Output of a DFT surrogate for possibly hypothetical materials (not calculations)

With ML-r²SCAN+rVV10, we obtain for the interface between titanium (0001) and beryllium oxide (10−10) (remark: this method failed a lab check) a W_sep of 1.44 J/m^2.
With ML-DFT-r2SCAN, we obtain for Ti solute in Ru at 650 K a grain boundary segregation free energy of -0.28 eV.
Calculations on a nitrogen interstitial in LaPr2AlN4 (Ima2) with ML-DFT-HSE06 (remark: further charges may be stable; 4f levels left out) yield a charge-state transition level (0/-) referenced to the VBM of 1.07 eV.
With ML-r²SCAN+U, we obtain for TeY2MoO6 (C2/c) (remark: without LO-TO splitting) a highest Γ-point phonon frequency of 736 cm^-1.
Calculations on In0.875Ga0.125As/Al0.8125Ga0.1875As0.375Sb0.625 on InP(001) with ML-HSE06 with spin–orbit coupling (remark: this method failed a lab check) yield a conduction band offset of Al0.8125Ga0.1875As0.375Sb0.625 with respect to In0.875Ga0.125As of 1.12 eV.
With ML-BEEF-vdW, on RPBE's structures, we obtain for the ScAl6Fe3NiGe4 (0 0 1) surface (Pmmm) an adsorption energy ΔE_ads of CO calculated with the BEEF-vdW functional of -1.04 eV.
With ML-DFT-r2SCAN, we obtain for the YNi6Sb2PtRh2 (1 2 2) surface (Pmm2) a work function of 4.37 eV.
With ML-DFT-r2SCAN, we obtain for Ba2P2S6 (C222_1) (temperature: 300 K) an isotopically pure κph of 1.05 W m⁻¹ K⁻¹.
Calculations on ZnAl2SnP4 (I-42m) with ML-r²SCANh yield an electronic dielectric constant of 8.3.
With ML-DFT-r2SCAN, we obtain for Ba3ZnPdO6 (R-3c) an estimated E_gap of 2.50 eV.
Calculations on the β-Ga1.75In0.25O3/β-Al1.25In0.25Ga0.5O3 heterojunction, (010) orientation, at the in-plane lattice constant of β-Ga2O3 with an ML model of a dielectric-dependent hybrid with spin–orbit coupling (remark: this method failed a lab check) yield a conduction band offset of β-Al1.25In0.25Ga0.5O3 with respect to β-In0.25Ga1.75O3 of 0.98 eV.
Calculations on a sulfur antisite on the calcium site in Ca4CdS5 (R3m) with ML-r²SCAN+rVV10 with HSE06 band edges (remark: further charges may be stable) yield a charge-state transition level (0/-) referenced to the VBM of 1.90 eV.